Estimated by a model fitted to DFT

1. Fd-3m LiGa(111) on F-43m BeSe(100): estimated r2SCAN+rVV10 (remark: this method failed a lab check: work of separation) work of separation (WoS) 1.03 J/m²
2. Al3Sc(111) on MoB2(10−14) (rhombohedral MoB2 structure): estimated r2SCAN+rVV10 (remark: this method has passed no lab check, and failed one on pairs that react) interfacial cleavage energy 3.15 J/m²
3. trigonal lead metaantimonate (10-12)/orthorhombic strontium bismuth tantalate (100) stack: estimated r2SCAN+rVV10 work of separation (WoS) 1.36 J/m²
4. strontium (111) deposited on Ga-terminated Ti2GaC (0001) (211 MAX type): estimated r2SCAN+rVV10 (remark: this method has passed no lab check, and failed one on pairs that react) interfacial cleavage energy 1.82 J/m²
5. cubic PdCu3 (100)/hexagonal scandium oxysulfide (0001) stack: estimated r2SCAN+rVV10 (remark: this method failed a lab check: work of separation) work of separation (WoS) 0.96 J/m²
6. cubic rhodium (110)/hexagonal tungsten carbide (11-20) stack: estimated r2SCAN+rVV10 work of separation (WoS) 4.81 J/m²
7. hexagonal nickel nitride (11-21)/trigonal Ho2O2Se (0001) stack: estimated r2SCAN+rVV10 (remark: this method failed a lab check: work of separation) work of separation (WoS) 1.45 J/m²
8. cubic lithium (110)/monoclinic gallium(III) selenide (010) stack: estimated r2SCAN+rVV10 (remark: this method failed a lab check: work of separation) work of separation (WoS) 1.82 J/m²
9. cubic lanthanum aluminate (100)/rhombohedral sodium lutetium sulfide (10-14) stack: estimated r2SCAN+rVV10 work of separation (WoS) 1.6 J/m²
10. tetragonal Nb3B2 (100)/rhombohedral KPrO2 (0001) stack: estimated r2SCAN+rVV10 (remark: this method failed a lab check: work of separation) work of separation (WoS) 0.54 J/m²
11. tetragonal dizirconium silicide (101)/rhombohedral RbSmO2 (10-14) stack: estimated r2SCAN+rVV10 (remark: this method failed a lab check: work of separation) work of separation (WoS) 1.33 J/m²
12. orthorhombic chrome carbide (001)/cubic aluminum (110) stack: estimated r2SCAN+rVV10 work of separation (WoS) 3.47 J/m²
13. orthorhombic LaRh (001)/orthorhombic antimony selenide (100) stack: estimated r2SCAN+rVV10 (remark: this method failed a lab check: work of separation) work of separation (WoS) 1.87 J/m²
14. cubic titanium nickel tin (110)/cubic aluminum antimonide (110) stack: estimated r2SCAN+rVV10 work of separation (WoS) 2.36 J/m²
15. tetragonal diplatinum silicide (101)/tetragonal CdZnTe2 (100) [zincblende (110)] stack: estimated r2SCAN+rVV10 (remark: this method failed a lab check: work of separation) work of separation (WoS) 1 J/m²
16. rhombohedral antimony (0001)/orthorhombic bismuth trifluoride (100) stack: estimated r2SCAN+rVV10 (remark: this method failed a lab check: work of separation) work of separation (WoS) 0.35 J/m²
17. orthorhombic copper germanium telluride (121)/orthorhombic platinum monogermanide (011) stack: estimated r2SCAN+rVV10 work of separation (WoS) 0.96 J/m²
18. orthorhombic copper diselenide (010)/orthorhombic titanium monoboride (001) stack: estimated r2SCAN+rVV10 work of separation (WoS) 3.26 J/m²
19. cubic titanium nitride (100)/hexagonal ZrNi3 (10-10) stack: estimated r2SCAN+rVV10 work of separation (WoS) 2.62 J/m²
20. P63/mcm Ta5N6(0001) on R-3c NaNO3(0001): estimated r2SCAN+rVV10 (remark: this method failed a lab check: work of separation) work of separation (WoS) 3.02 J/m²
21. rhombohedral nickel subsulfide (10-11)/cubic tantalum (110) stack: estimated r2SCAN+rVV10 work of separation (WoS) 3.7 J/m²
22. cubic ruthenium aluminide (110)/tetragonal xenon difluoride (101) stack: estimated r2SCAN+rVV10 (remark: this method failed a lab check: work of separation) work of separation (WoS) 2.75 J/m²
23. tetragonal rubidium azide (001)/cubic strontium selenide (100) stack: estimated r2SCAN+rVV10 work of separation (WoS) 0.49 J/m²
24. cubic indium phosphide (110)/monoclinic xenon tetrafluoride (10-2) stack: estimated r2SCAN+rVV10 work of separation (WoS) 2.12 J/m²
25. I4/mmm ZrH2(101) on P21/c Ba2Bi2O5(100): estimated r2SCAN+rVV10 (remark: this method failed a lab check: work of separation) work of separation (WoS) 1.04 J/m²
26. orthorhombic dicobalt silicide (001)/cubic LaNi2 (100) stack: estimated r2SCAN+rVV10 work of separation (WoS) 3.39 J/m²
27. P63/mmc Sc2O2S(0001) on F-43m DyNiSb(110): estimated r2SCAN+rVV10 work of separation (WoS) 1.02 J/m²
28. hexagonal nickel antimonide (0001)/cubic aluminum (100) stack: estimated r2SCAN+rVV10 work of separation (WoS) 3.07 J/m²
29. R-3m RbHoS2(0001) on Pnma SnSe(100): estimated r2SCAN+rVV10 work of separation (WoS) 0.21 J/m²
30. cubic boron nitride (111)A/rhombohedral chromia (0001) stack: estimated r2SCAN+rVV10 work of separation (WoS) 3.96 J/m²
31. rhombohedral NaRhO2 (10-14)/tetragonal neodymium oxychloride (001) stack: estimated r2SCAN+rVV10 work of separation (WoS) 0.56 J/m²
32. trigonal nickel ditelluride (0001)/hexagonal gallium nitride (0001)A stack: estimated r2SCAN+rVV10 (remark: this method failed a lab check: work of separation) work of separation (WoS) 1.05 J/m²